Estimated by a model fitted to DFT

| Compound | Case | Functional | Binding energy (positive if they attract) (v_Hf(-4) + Mn_i(+2) → v_Hf–Mn_i(-2)) [eV] |
|---|---|---|---|
| baddeleyite-type HfO2 | single Hf vacancy adjacent to one Mn atom in an interstitial position | ML-estimated HSE06 | 4.67 |